These calculated values have been blurred a little, so none is exact

Q: What does approximate HSE06 give for Al substituting for Si in quartz (SiO2) (P3221)?
A: The ε(0/-1) − E_V is 0.89 eV.

Q: What does approximate HSE06 give for the S_Si-S_Si pair in diamond cubic Si (Fd-3m)?
A: The ε(+2/+1) − E_V is 0.48 eV.

Task: estimate the approximate HSE06 result for the first-neighbour pair formed by Y occupying one Al site and a vacant O site in alpha-Al2O3 (R-3c).
Answer: E(0/-1) − E_VBM 6.22 eV

Task: estimate the approximate HSE06 result for the first-neighbour pair formed by the H interstitial and the Se-on-As substitution in zinc-blende GaAs (F-43m).
Answer: ε(+2/0) referenced to the valence band edge 0.19 eV

Task: estimate the approximate HSE06 result for B on the C site beside an Al_C substitution in cubic diamond (C).
Answer: transition level above valence band (0/-1) 2 eV

Q: What does approximate HSE06 give for N substituting for O paired with Sr on the La site in rhombohedral LaAlO3 (R-3c) (remark: the host may rearrange around N_O–Sr_La(+1))?
A: The thermodynamic +2/+1 level above the valence band is 1.32 eV.

Q: What does approximate HSE06 give for the Mg_Hf-V_O pair in polar orthorhombic HfO2?
A: The E(-1/-2) − E_VBM is 4.74 eV.

Task: estimate the approximate HSE06 result for the Be_Al substitutional defect and B occupying one Al site on neighbouring sites in wurtzite AlN (P63mc) (remark: the host may rearrange around B_Al–Be_Al(+1)).
Answer: +1/0 level, VBM-referenced 0.3 eV

Task: estimate the approximate HSE06 result for a nearest-neighbor pair of Zn substituting for Ga and substitutional Si on the Ga sublattice in beta-Ga2O3 (C2/m).
Answer: ε(+1/0) − E_V 1.08 eV

Q: What does approximate HSE06 give for Cl at a C site paired with an extra, interstitial H atom in 4H-SiC?
A: The ε(+1/0) − E_V is 2.51 eV.

Task: estimate the approximate HSE06 result for the H_i-H_i pair in beta-Si3N4.
Answer: 0/-2 ionization level above the VBM 4.78 eV

Q: What does approximate HSE06 give for a Ga atom occupying a Ti site next to Ga replacing a Ti atom in rutile TiO2 (remark: sensitive to the host's soft mode; Ga_Ti–Ga_Ti can rearrange into a lower defect)?
A: The 0/-2 ionization level above the VBM is 0.36 eV.

Q: What does approximate HSE06 give for Zr substituting for La paired with a missing O atom in hexagonal La2O3?
A: The +3/+2 ionization level above the VBM is 3.57 eV.

Q: What does approximate HSE06 give for the 1NN complex of the F_O substitutional defect with one Si atom in place of a host Hf atom in zircon-type HfSiO4 (remark: F_O–Si_Hf(-5) can rearrange into a lower defect; some electrons of F_O–Si_Hf(-5) may be the host's own; F_O–Si_Hf(-5) may not be converged)?
A: The thermodynamic charge transition level (-1/-5) from the valence band is 6.74 eV.

Q: What does approximate HSE06 give for Te on As's site next to a vacancy of As in zinc-blende AlAs (F-43m) (remark: Te_As–v_As can rearrange into a lower defect)?
A: The ε(+2/0) above the valence band maximum is 1.01 eV.

Q: What does approximate HSE06 give for fluorine on the oxygen site beside aluminum in place of one yttrium atom in bixbyite Y2O3?
A: The 0/-1 level, VBM-referenced is 4.89 eV.